## rhombohedral Zn₂Sc₃Nb₂N₄ (0001) surface (R-3m, #166)
ML-RPBE results
C adsorption energy (RPBE): 3.66 eV

## ZrNb2Mg (Cmmm), (001) surface
ML-DFT-r2SCAN results
DFT-r2SCAN adsorption energy of atomic hydrogen: -0.71 eV

## rhombohedral CdGa₄As₄S (11-20) surface (R3m, #160)
an ML model of the study of adsorption in HSE06+D4 (starting from r2SCAN's structures) results
S adsorption energy (HSE06+D4): 0.01 eV

## tetragonal AgMg₂InS₄ (001) surface (I-42m, #121)
ML-DFT-r2SCAN results
OH adsorption energy (r2SCAN): 0.61 eV

## Mn2CdGeS4 (I-42m), (001) surface
an ML model of the study of adsorption in HSE06+D4 (starting from r2SCAN+rVV10's structures) results
S adsorption energy (HSE06+D4): 0.25 eV

## monoclinic AgAsSe (100) surface (P2₁, #4)
ML-RPBE results
H adsorption energy (RPBE): 0.79 eV

## orthorhombic Ca₂Cu₂Ga (001) surface (Immm, #71)
ML-DFT-r2SCAN results
DFT-r2SCAN adsorption energy of atomic hydrogen: -0.44 eV

## tetragonal LaCo₂SbAs (110) surface (P4/nmm, #129)
ML-RPBE results
H adsorption energy (RPBE): -0.60 eV

## cubic Mg₂NiSn (110) surface (F-43m, #216)
an ML model of the study of adsorption in HSE06 (starting from r2SCAN's structures) results
E_ad of H using HSE06: -0.64 eV

## kesterite Ag₂ZnSnTe₄ (100) surface
an ML model of the study of adsorption in HSE06 (starting from r2SCAN's structures) results
E_ads of CO (HSE06): -0.30 eV

## cubic Zr₃Pd₄Si₂ (111) surface (Fm-3m, #225)
ML-RPBE results
S adsorption energy (RPBE): -2.75 eV

## tetragonal La₁₂Ti₃Re₂Ni₃Hg (102) surface (P4mm, #99)
an ML model of the study of adsorption in HSE06 (starting from r2SCAN's structures) results
E_ad of Cl using HSE06: -3.03 eV

## tetragonal Ni₅GaP (201) surface (P4/mmm, #123)
ML-DFT-r2SCAN results
DFT-r2SCAN adsorption energy of atomic oxygen: -0.25 eV

## hexagonal Y₆AuTe₂ (11-21) surface (P-62m, #189)
ML-RPBE results
H adsorption energy (RPBE): -1.03 eV

## monoclinic CrV₃O₉ (110) surface (C2/c, #15)
ML-DFT-r2SCAN results
NH₃ adsorption energy (r2SCAN): -1.60 eV

## orthorhombic ScMoFe (001) surface (Imma, #74)
an ML model of the study of adsorption in HSE06 (starting from r2SCAN's structures) results
E_ads of CO (HSE06): -3.11 eV

## hexagonal In₁₂Cu₂Zn₇ (0001) surface (P6₃/mmc, #194)
ML-RPBE results
H adsorption energy (RPBE): 0.40 eV

## Hf4BN3 (R-3m), (11-20) surface
ML-RPBE results
CH₃ adsorption energy (RPBE): 0.03 eV

## orthorhombic LaCu₃ (011) surface (Pnma, #62)
ML-RPBE results
H adsorption energy (RPBE): -0.38 eV

## cubic Ba₂YReO₆ (100) surface (Fm-3m, #225)
ML-RPBE results
Cl adsorption energy (RPBE): -2.30 eV

## RhPt12Zn3 (P4/mmm), (110) surface
an ML model of the study of adsorption in HSE06+D4 (starting from r2SCAN's structures) results
H adsorption energy (HSE06+D4): -0.78 eV

## orthorhombic Y₂RhCu₂ (001) surface (Immm, #71)
an ML model of the study of adsorption in HSE06 (starting from r2SCAN's structures) results
E_ads of NH₃ (HSE06): -0.81 eV

## monoclinic Si₁₃As₉ (20-1) surface (C2/m, #12)
ML-RPBE results
H adsorption energy (RPBE): 0.88 eV

## orthorhombic MgCr₂In₃ (010) surface (Cmcm, #63)
an ML model of the study of adsorption in HSE06+D4 (starting from r2SCAN's structures) results
S adsorption energy (HSE06+D4): -1.92 eV